Approximate values: calculated results with some random noise added.

For the orthorhombic Sb₂S₃ (100)/hexagonal GaN (112̄0) interface, approximate r2SCAN+rVV10 gives the work of separation as 1.2 J/m².
The approximate r2SCAN meta-GGA prediction for the binding energy (positive if they attract) (v_O(+2) + v_Sc(0) → v_O–v_Sc(+2)) of a scandium–oxygen divacancy in cubic scandium oxide (Ia3̄) (remark: the host may rearrange around v_O–v_Sc(+2)) is 1.6 eV.
Evaluating the valence band offset (Al0.25Ga0.75N less GaN) for the Al₀.₂₅Ga₀.₇₅N/GaN(0001) interface with approximate r2SCAN meta-GGA gives about -0.29 eV.
For O migration by the interstitial mechanism in Mo (Im-3m, bcc), the migration barrier (in all three dimensions) expected from approximate r2SCAN meta-GGA is 0.1 eV.
Q: What is the approximate PBE0 binding energy (positive if they attract) (F_O(+1) + N_O(+2) → F_O–N_O(+3)) for a N substitutional on O neighboring a F substitutional on O in m-hafnium oxide? A: about -0.1 eV.
Evaluating the free energy of segregation to grain boundaries for the Y impurity in Co at T = 450 K with approximate r2SCAN meta-GGA gives about -2.4 eV.
What does approximate HSE06 hybrid DFT give for the transition level above valence band (+2/0) of a N substitutional on O neighboring a N substitutional on O in tetragonal rutile tin dioxide? 2.2 eV.
At the approximate r2SCAN+rVV10 with HSE06 band edges level, the conduction offset (film less substrate) for tetragonal PdS (110) on top of cubic RuSi (110) is -0.62 eV.
The approximate r2SCAN+rVV10 with HSE06 band edges number for the conduction offset (film less substrate) of cubic ScPtSb (110) on top of monoclinic As₂Se₃ (010) is about 0.41 eV.
The approximate HSE06+SOC functional places the electron barrier from the first layer into the second for the Hg₀.₁₂₅Zn₀.₈₇₅S₀.₂₅Te₀.₇₅/Cd₀.₈₇₅Mg₀.₁₂₅S₀.₄₃₇₅Te₀.₅₆₂₅ heterojunction grown on GaSb(001) at -0.28 eV.
When MoNi₄/ZnO (101̄0) (remark: this method failed its lab check) is treated with approximate r2SCAN with HSE06 band edges, the electron barrier is about -0.21 eV.
Modelling P migration by the interstitial mechanism in BN (F-43m, zinc-blende, charge -1) (remark: The r2SCAN search in the smaller supercell gave a path whose top lies 0.3 eV above this path's highest saddle in that same cell) with approximate r2SCAN meta-GGA, one finds that the migration barrier (in all three dimensions) is 5.4 eV.
For the segregation energy (from the interior of Si0.75Ge0.25) of substitutional S on Ge or Si sites at the Si₀.₇₅Ge₀.₂₅/Si(001) interface (sheet concentration of 1.69×10¹⁴ atoms/cm²) (remark: the alloy is an ordered stand-in), approximate HSE06 hybrid DFT yields 0.03 eV.
For a Zn substitutional on Ga neighboring a S substitutional on N in wurtzite gallium nitride (P6₃mc), approximate HSE06 hybrid DFT gives the binding energy (positive if they attract) (Fermi level at the conduction band's bottom) as 1.34 eV.
